In place of calculations or measurements, all entries below give a machine-learned model's estimate of what the named method would yield. Some random noise has been added.

With ML-r2SCAN, the relaxed work of adhesion for Bi(0001)/Mo-ended cubic perovskite-type SrMoO3(001) with H impurities at 1.0e15 cm⁻² between film and substrate (remark: not checked against measurements) is 0.1 J/m².
The ML-r2SCAN+rVV10 result for the work of adhesion (energy per area to part the interface into relaxed surfaces, leaving the impurity where the energy is lower) of TaN-ended ε-Fe2N-type Ta2N(10-11) covered first with Mg at an areal density of 4.9 nm^-2 and then with Au(001) (remark: this method has passed no lab check, and failed one on pairs that react) is 2.5 J/m².
For the Ni(111)-on-rock salt-type VN(110) interface carrying an amount of F equivalent to 0.58 ML (remark: this method has passed no lab check, and failed one on pairs that react), the ML-r2SCAN+rVV10 relaxed work of separation is 0.3 J/m².
The ML-r2SCAN number for the work of separation (relaxed separated slabs minus the joined interface, per unit area, with the impurity on its preferred side) of the interface between Ag(111) and Mo-ended Mo2B(001) (CuAl2 structure) containing Ti at 14.2 atoms per nm² (remark: not checked against measurements) is 2.74 J/m².
With ML-r2SCAN, the interfacial work of separation for the RuAl(110)-on-Mo2C(111) (ζ-Fe2N structure) interface carrying 11.6 atoms of O per square nanometre (remark: not checked against measurements) is 1.59 J/m².
In ML-r2SCAN+rVV10, the impurity-modified work of separation associated with the Bi(0001)/B-ended W2B(001) (CuAl2 structure) stack with H at a coverage of 1.57 ML between the layers (remark: this method has passed no lab check, and failed one on pairs that react) is 0.4 J/m2.
Property: relaxed separation work; system: the Sc(0001)/CrB-type VB(101) stack with B at 1/4 monolayer coverage between the layers (remark: not checked against measurements); ML-r2SCAN value: 3.9 J/m².
This section concerns an interface holding a sheet density of 5.7e14 Cl atoms per cm² between Pt(001) and X1 oxyorthosilicate-type La2SiO5(100) (remark: this method failed a lab check: a work of adhesion's change between two substrates), whose relaxed separation energy per unit area in ML-r2SCAN+rVV10 is about 0.9 J/m².
The relaxed work of separation (cost per unit area of detaching the film, with the impurity on the more favourable face) that ML-r2SCAN assigns to the W(110)/MgO(110) (rock salt structure) boundary decorated with Cl at an areal density of 2.7 nm^-2 (remark: not checked against measurements) is about 0.19 J/m².
ML-r2SCAN+rVV10 | Ru(0001) in contact with ZrO2(-111) (baddeleyite structure) across an interface containing O at an areal density of 13.5 nm^-2 (remark: this method failed a lab check: a work of adhesion's change between two substrates) | relaxed work of separation | about 0.73 J/m2
With the ML-r2SCAN+rVV10 functional, the separation energy per unit area (after relaxation, impurity kept on the side that minimizes the energy) for Cu(001) on CoSi(110) (FeSi structure) with 5.5 atoms of N per square nanometre where the two meet (remark: this method has passed no lab check, and failed one on pairs that react) works out to 2.7 J/m².
[ML-r2SCAN] The work of separation (relaxed, with the impurity staying on whichever surface gives the lower energy) for a layer of Au(111) on a substrate of SnO2(101) (rutile structure) with P at a dose of 1.3e15 cm^-2 sandwiched between them (remark: not checked against measurements) is 0.6 J/m2.
